Surrogate-model predictions

formula & functional & remark & ideal work of separation (W_sep) [J/m2] \\
\hline
hexagonal CdS(112̄0)/rhombohedral InSe(0001) interface & ML-predicted r²SCAN+rVV10 & - & 0.23 \\
P63/mmc Ti3AlC2(0001) on P3121 IrGe4(10-10) & ML-predicted r²SCAN+rVV10 & - & 3.9 \\
cubic Laves phase MgCu₂(100)/A15 W(110) interface & ML-predicted r²SCAN+rVV10 & - & 3.92 \\
hexagonal Sc₂O₂S(0001)/orthorhombic GeS(100) interface & ML-predicted r²SCAN+rVV10 & - & 0.35 \\
bcc Cs(110)/trigonal AlPO₄(0001) interface & ML-predicted r²SCAN+rVV10 & this method failed a lab check: work of separation & 1.2 \\
α-Ti₃SiC₂(0001)/trigonal ZrTe₂(0001) interface & ML-predicted r²SCAN+rVV10 & - & 2.15 \\
hexagonal Co(0001)/β-ThCl₄(100) interface & ML-predicted r²SCAN+rVV10 & this method failed a lab check: work of separation & 0.3 \\
body-centered cubic V(111)/hexagonal Dy(101̄0) interface & ML-predicted r²SCAN+rVV10 & - & 3.22 \\
cubic Co₂MnGa(110)/tetragonal CuInSe₂(110) interface & ML-predicted r²SCAN+rVV10 & this method failed a lab check: work of separation & 1.83 \\
Pnma PtSi(100) on Pmc21 AlInN2(100) [wurtzite (11-20)] & ML-predicted r²SCAN+rVV10 & this method failed a lab check: work of separation & 3.14 \\
P4/nmm CuMnAs(100) on Pnma GeSe(100) & ML-predicted r²SCAN+rVV10 & this method failed a lab check: work of separation & 0.99 \\
Fd-3m TiW(110) [bcc (110)] on Cmcm FeAl6(100) & ML-predicted r²SCAN+rVV10 & - & 3.78 \\